Predictions of a model fitted to DFT for possibly hypothetical materials.

* monolayer α-In2Se3 (tetrahedral In down) on Au(111): ML-r2SCAN+rVV10 with HSE06 band edges (remark: this method failed a lab check) Φ_Bn 0.56 eV
* R-3m Sb2Te2Se(0001) on I41/amd BaCu2O2(101): ML-r2SCAN+rVV10 (remark: this method failed a lab check) W_sep 0.56 J m-2
* C2H2N6 (P21/c): ML-DFT-r2SCAN estimated VBM–CBM gap 3.67 eV
* LaGaxLu1−xO3 (x = 0.5)/KxAg1−xTaO3 (x = 0.5) heterojunction, (001) orientation, at the in-plane lattice constant of LaScO3: an ML model of a dielectric-dependent hybrid with spin–orbit coupling (remark: this method failed a lab check) CBO (K0.5Ag0.5TaO3 relative to LaGa0.5Lu0.5O3) -2.98 eV
* Cu(111)/Li3PO4(010): ML-r2SCAN+rVV10 with HSE06 band edges Φ_Bn 4.43 eV
* Sc2TeSCl2 (Pmm2): ML-r2SCAN+rVV10 effective mass (holes) 0.44 m_e
* Si12H15Cl2NO2Se (Cc): ML-r2SCAN+rVV10 effective mass (holes) 7.2 m_e
* Nb/diamond(111): ML-r2SCAN with HSE06 band edges (remark: this method failed a lab check) Φ_Bn 4.16 eV